Estimates for ideal, clean interfaces

ML-estimated r2SCAN+rVV10 predicts that In(110) on top of PdGa(110) has a W_sep of 2.29 J m-2.